Estimates for ideal, clean interfaces

## P42/mnm V8N(110) on P63/mmc Hf3Al3C5(0001)
ML-r2SCAN+rVV10 results
ideal work of separation (W_sep): 3.45 J/m2